# Estimates from a network trained on simulations for real and hypothetical materials (not first-principles results)

Ni(NO3)2 (R-3) by ML-r2SCAN+U shifted to the HSE06 gap -> refractive index nc at 589 nm 1.74
Ba2Cd2O2TeSe (Pnma) by ML-r2SCAN shifted to the HSE06 gap + SOC -> refractive index nc at 589 nm 2.52
SrAlIO6 (P4_2nm) by ML-r2SCAN shifted to the HSE06 gap -> refractive index nc at 589 nm 1.87
K3Ba2Pu3Nb4Fe3O30 (P1) by ML-r2SCAN shifted to the HSE06 gap -> refractive index nc at 589 nm 2.30
Sr5Ti3O12F (P6_3/m) by ML-r2SCAN+U shifted to the HSE06 gap -> refractive index nc at 589 nm 1.81
MgRu2O6 (P-31m) by ML-r2SCAN shifted to the HSE06 gap -> refractive index nc at 589 nm 3.04
Zn2Ti3Ta(PO4)6 (R3) by ML-r2SCAN+U shifted to the HSE06 gap -> refractive index nc at 589 nm 1.74
SnPS (Pnna) by ML-r2SCAN+rVV10 shifted to the HSE06 gap -> refractive index nc at 589 nm 3.31
BaIr4(PO4)6 (R-3) by ML-r2SCAN shifted to the HSE06 gap -> refractive index nc at 589 nm 1.87
ordered Sr0.5Ca0.5Te (P6_3/mmc) by ML-r2SCAN+rVV10 shifted to the HSE06 gap -> refractive index nc at 589 nm 2.57
Sr4P2O (I4/mmm) by ML-r2SCAN shifted to the HSE06 gap -> refractive index nc at 589 nm 2.84
BaNd3ZnBi2Te4As (Cc) by ML-r2SCAN+rVV10 shifted to the HSE06 gap -> refractive index nc at 589 nm 4.05
Cs4Rb2BiAs (P-6m2) by ML-r2SCAN shifted to the HSE06 gap + SOC -> refractive index nc at 589 nm 2.29
CuVO(TeO3)2 (P2_1/c) by ML-r2SCAN+rVV10 shifted to the HSE06 gap -> refractive index nc at 589 nm 2.26
Fr2KVF6 (R-3m) by ML-r2SCAN+U shifted to the HSE06 gap -> refractive index nc at 589 nm 1.55
SrCu2S2 (I4/mmm) by ML-r2SCAN shifted to the HSE06 gap -> refractive index nc at 589 nm 3.00
NiPdPt2O6 (Cmmm) by ML-r2SCAN+U shifted to the HSE06 gap -> refractive index nc at 589 nm 3.05
Ba3CuTa2O9 (P-1) by ML-r2SCAN shifted to the HSE06 gap -> refractive index nc at 589 nm 2.03
Ni2ZnSnS4 (Pmn2_1) by ML-r2SCAN shifted to the HSE06 gap -> refractive index nc at 589 nm 3.07
NaTl2BiF6 (P2_1/c) by ML-r2SCAN shifted to the HSE06 gap -> refractive index nc at 589 nm 1.81
YbYCu2Te2F2 (P4mm) by ML-r2SCAN shifted to the HSE06 gap -> refractive index nc at 589 nm 2.87
Cs2CoVTe4 (Fddd) by ML-r2SCAN+rVV10 shifted to the HSE06 gap -> refractive index nc at 589 nm 2.49
CrGeWO6 (P-1) by ML-r2SCAN+U shifted to the HSE06 gap -> refractive index nc at 589 nm 2.55
Be2Zn3NiMo2N8 (Pmn2_1) by ML-r2SCAN shifted to the HSE06 gap -> refractive index nc at 589 nm 2.80